Estimated by a model fitted to DFT

ML-predicted HSE06 predicts that the Pd_Si-O_i pair in silicon (remark: shallow levels aren't counted) has a (+1/0) level measured from the valence band maximum of 0.14 eV.
ML-estimated HSE06 predicts that B on the Ti sublattice immediately neighbouring the K interstitial in rutile TiO2 (remark: shallow levels aren't counted) has a transition level above valence band (+1/0) of 0.56 eV.
estimated HSE06 predicts that the Sc_Hf-Si_Hf complex in monoclinic HfO2 (remark: shallow levels aren't counted) has a +1/0 level, VBM-referenced of 0.5 eV.
ML-r2SCAN gives As migration by the interstitial mechanism in LaAlO3 (R-3c) (rhombohedral, charge +5) a migration energy of 2.75 eV.
ML-estimated HSE06 predicts that an extra Cr atom between lattice sites and Cl at a site normally held by Sb side by side in cubic GaSb (remark: shallow levels aren't counted) has a +2/+1 charge-state transition energy above the VBM of 0.28 eV.
estimated HSE06 gives S at a site normally held by O directly beside the Be_Al substitutional defect in corundum (Al2O3) a charge-neutral pair binding energy of 1.91 eV.
estimated HSE06 predicts that a nearest-neighbor pair of the Ga vacancy and a Li_Ga substitution in zinc-blende GaP has a binding energy (attraction positive) for Li_Ga(-1) + v_Ga(0) → Li_Ga–v_Ga(-1) of 0.98 eV.
ML-r2SCAN gives the +2 state of mobile interstitial Ti in YOF (rhombohedral) an activation energy for migration of 1.82 eV.
ML-HSE06 predicts that a Cd_Ga substitution paired with a Co interstitial in wurtzite GaN (remark: shallow levels aren't counted) has a +1/0 thermodynamic level below the CBM of 1.29 eV.
surrogate HSE06 predicts that the C_O-H_i pair in bixbyite Y2O3 (remark: shallow levels aren't counted) has a position of the +7/+5 level above the VBM of 1.08 eV.
surrogate HSE06 predicts that a complex of B on the Al site and Mn on the Al site in 2H-AlN has a binding energy in the neutral charge state of 0.26 eV.
ML-estimated HSE06 hybrid DFT gives vanadium in an interstitial position complexed with the C self-interstitial in diamond (C) (remark: shallow levels aren't counted) an E(-/0) - E_VBM of 4.28 eV.
ML-predicted HSE06 gives S on N's site next to Ti on Si's site in Si2N2O (Cmc21) (remark: shallow levels aren't counted) a 0/-1 ionization level above the VBM of 5.04 eV.
ML-estimated HSE06 gives the nearest-neighbour configuration of an interstitial Mn atom and an interstitial H atom in cubic BAs (remark: shallow levels aren't counted) a (+1/0) level measured from the valence band maximum of 0.22 eV.
ML-r2SCAN gives Zn on interstitial sites, q = 0 in In2O3 (bixbyite) a migration energy of 1.06 eV.
ML-HSE06 predicts that the Cu_Si-S_O complex in α-quartz SiO2 has a neutral binding energy of 4.39 eV.
ML-predicted HSE06 gives Zr at a Mg site beside Al replacing a Mg atom in periclase (MgO) a stabilization energy of the pair in Al_Mg(+1) + Zr_Mg(+2) → Al_Mg–Zr_Mg(+3) of -0.69 eV.
surrogate HSE06 predicts that the nearest-neighbour configuration of Li substituting for Zn and N on the Te sublattice in ZnTe (F-43m) has a binding energy, neutral complex from neutral partners of 0.05 eV.
ML-predicted HSE06 gives Pd on Si's site next to interstitial F in 4H-SiC (P63mc) a binding energy of the pair in charge state -2 of 0.01 eV.
ML-predicted HSE06 predicts that the Ta_Zr-Na_i pair in HfZrO4 (Pc) (an ordered alloy) (remark: shallow levels aren't counted) has a (+2/+1) level measured from the valence band maximum of 4.52 eV.
ML-r2SCAN predicts that Li interstitial with charge +1 in ZnS (zinc-blende) has an energy barrier for diffusion (excluding formation) of 0.59 eV.
surrogate r2SCAN predicts that diffusion of interstitial vanadium in GaAs (q = +3) has a migration barrier of 1.28 eV.
surrogate HSE06 gives the Sb_Ge-Y_Ge pair in quartz-type GeO2 a binding energy (Fermi level at the conduction band's bottom) of 0.21 eV.
ML-predicted HSE06 predicts that Na on W's site next to P on Se's site in bulk 2H-WSe2 (remark: shallow levels aren't counted) has a transition level for -2/-3 relative to the VBM of 1.35 eV.